Machine-learning estimates, not calculations

cubic PdCu3(100)/orthorhombic HfSi2(001) interface | ML-r²SCAN+rVV10 | work of separation per unit area: 3.4 J m⁻²
cubic NdSb(100)/cubic V3Si(110) interface | ML-r²SCAN+rVV10 | work of separation per unit area: 2.56 J m⁻²
tetragonal FeNi(001)/tetragonal CuInTe2(001) interface | ML-r²SCAN+rVV10 (remark: this method failed a lab check: work of separation) | work of separation per unit area: 1.7 J m⁻²
cubic YMg(100)/orthorhombic Pd7Se4(010) interface | ML-r²SCAN+rVV10 | work of separation per unit area: 4.09 J m⁻²
P-6m2 WC(10-10) on Pnma SrSnO3(001) | ML-r²SCAN+rVV10 (remark: this method failed a lab check: work of separation) | work of separation per unit area: 2.04 J m⁻²
orthorhombic Ag3AsS4(010)/orthorhombic PtO2(010) interface | ML-r²SCAN+rVV10 | work of separation per unit area: 0.85 J m⁻²
P63/mmc WB2(0001) on P63/mmc SrIn2P2(0001) | ML-r²SCAN+rVV10 (remark: this method failed a lab check: work of separation) | work of separation per unit area: 2.65 J m⁻²
cubic NbC(100)/orthorhombic CoB(110) interface | ML-r²SCAN+rVV10 | work of separation per unit area: 2.94 J m⁻²